Estimated by a model fitted to DFT

Formula & Symmetry & System & Method & Result \\
\hline
alpha-Al₂O₃ & R3̄c & phosphorus-for-oxygen substitution next to a nitrogen-for-oxygen substitution & surrogate hybrid DFT (HSE06) & binding energy of the complex for N_O⁻ + P_O⁰ → (N_O-P_O)⁻ (positive if bound) 0.34 eV \\
4H-SiC & - & germanium-for-carbon substitution next to a boron-for-carbon substitution & estimated hybrid DFT (HSE06) & binding energy of the complex for B_C⁰ + Ge_C⁺ → (B_C-Ge_C)⁺ (positive if bound) 1.13 eV \\